Surrogate-model predictions

* monoclinic ZrO2 [P21/c], C on O's site next to interstitial Cu: ML-HSE06 (remark: shallow levels aren't counted) (0/−1) CTL above the VBM 2.78 eV
* ordered Hf0.5Zr0.5O2 [Pc], B_Hf-V_Zr pair, compositionally ordered alloy: ML-estimated HSE06 (remark: shallow levels aren't counted) (−3/−5) CTL above the VBM 2.17 eV
* MgO [Fm-3m], As on Mg's site next to interstitial Li: ML-estimated HSE06 (remark: shallow levels aren't counted) (+4/+3) CTL above the VBM 1.69 eV
* baddeleyite-type HfO2, Be_Hf-Ta_Hf pair: ML-HSE06 binding energy of the complex ((Be_Hf-Ta_Hf)^{-1} formed from Be_Hf^{-2} + Ta_Hf^{+1}, positive means attraction) 0.74 eV
* zincblende ZnSe, Si_Zn-Sn_Zn pair: surrogate HSE06 (remark: shallow levels aren't counted) (+2/0) CTL above the VBM 2.01 eV
* beta-Si3N4, P_Si-Sn_Si pair: surrogate HSE06 (remark: shallow levels aren't counted) (−3/−5) CTL above the VBM 5.63 eV
* h-BN [P6_3/mmc], Hf_B-N_i pair: ML-estimated HSE06 (remark: shallow levels aren't counted) (+1/0) CTL above the VBM 0.95 eV
* β-Ga2O3 [C2/m], Mo on Ga's site next to Si on Ga's site: estimated HSE06 binding energy of the complex ((Mo_Ga-Si_Ga)^{+3} formed from Mo_Ga^{+2} + Si_Ga^{+1}, positive means attraction) -0.62 eV
* wurtzite AlN [P6_3mc], Ga_Al-P_N pair: ML-predicted HSE06 binding energy of the complex (Fermi level at the valence band maximum, positive means attraction) 0.43 eV
* 3C-SiC [F-43m], I on Si's site next to interstitial Na: ML-HSE06 (remark: shallow levels aren't counted) (+1/0) CTL above the VBM 2.01 eV
* bulk 2H-WSe2, Si_i diffusion, neutral: ML-predicted r2SCAN migration barrier 0.95 eV
* zincblende Si0.5Ge0.5, V_Si-Li_i pair, compositionally ordered alloy: ML-estimated HSE06 (remark: shallow levels aren't counted) (−1/−2) CTL above the VBM 0.68 eV
* rutile TiO2, Ge_Ti-N_O pair: ML-HSE06 binding energy of the complex ((Ge_Ti-N_O)^{+4} formed from Ge_Ti^{0} + N_O^{+4}, positive means attraction) 0.29 eV
* hexagonal La2O3, V_La-Ni_i pair: ML-HSE06 (remark: shallow levels aren't counted) (0/−1) CTL above the VBM 1.56 eV
* fluorite-type CaF2, Ge_i diffusion, +2 charge state: surrogate r2SCAN migration barrier 1.7 eV
* Cu2O [Pn-3m], Mg_Cu-Mn_i pair: ML-predicted HSE06 (remark: shallow levels aren't counted) (+2/+1) CTL above the VBM 0.47 eV
* diamond-cubic Ge, Au_i diffusion, +1 charge state: surrogate HSE06 migration barrier 0.18 eV
* diamond cubic Si [Fd-3m], Cl on Si's site next to interstitial Cr: ML-HSE06 (remark: shallow levels aren't counted) (+1/0) CTL above the VBM 1 eV
* 2H-WS2 [P6_3/mmc], Si_W-Cl_i pair: ML-estimated HSE06 (remark: shallow levels aren't counted) (0/−1) CTL above the VBM 0.18 eV
* rutile GeO2, V_Ge-Li_i pair: ML-predicted HSE06 (remark: shallow levels aren't counted) (0/−2) CTL above the VBM 1.27 eV
* fluorite CeO2, Sn_Ce-H_i pair: ML-predicted HSE06 binding energy of the complex (neutral pair from neutral constituents, positive means attraction) 0.66 eV
* cubic Y2O3 [Ia-3], S_O-Sn_Y pair: ML-HSE06 binding energy of the complex ((S_O-Sn_Y)^{-3} formed from S_O^{-1} + Sn_Y^{-2}, positive means attraction) 0.91 eV
* alpha-quartz SiO2 [P3_221], N_O-Zn_Si pair: estimated HSE06 binding energy of the complex (Fermi level in the middle of the gap, positive means attraction) 0.52 eV
* zinc-blende GaAs [F-43m], Ni on Ga's site next to Te on As's site: estimated HSE06 binding energy of the complex ((Ni_Ga-Te_As)^{0} formed from Ni_Ga^{-1} + Te_As^{+1}, positive means attraction) 0.47 eV
* bixbyite Sc2O3, Pt_i diffusion, +4 charge state: estimated r2SCAN migration barrier 2.28 eV
* rhombohedral LaAlO3 [R-3c], Sc_Al-Y_Al pair: estimated HSE06 binding energy of the complex (Fermi level in the middle of the gap, positive means attraction) 0.01 eV
* wurtzite ZnO [P63mc], In on Zn's site next to interstitial F: ML-predicted HSE06 binding energy of the complex ((In_Zn-F_i)^{+1} formed from In_Zn^{+1} + F_i^{0}, positive means attraction) 0.14 eV
* zircon-type HfSiO4, La_Hf-Na_Si pair: ML-HSE06 binding energy of the complex ((La_Hf-Na_Si)^{0} formed from La_Hf^{-1} + Na_Si^{+1}, positive means attraction) 0.73 eV
* rutile SnO2, Ti_i diffusion, +2 charge state: ML-predicted r2SCAN migration barrier 1.1 eV
* zircon-type ZrSiO4, Ge_i diffusion, neutral: ML-predicted r2SCAN migration barrier 0.44 eV
* alpha-Al2O3, Be_Al-C_Al pair: surrogate HSE06 binding energy of the complex ((Be_Al-C_Al)^{+3} formed from Be_Al^{+1} + C_Al^{+2}, positive means attraction) 0.58 eV
* alpha-GaN, Be_Ga-La_Ga pair: ML-HSE06 binding energy of the complex ((Be_Ga-La_Ga)^{-1} formed from Be_Ga^{-1} + La_Ga^{0}, positive means attraction) 0.36 eV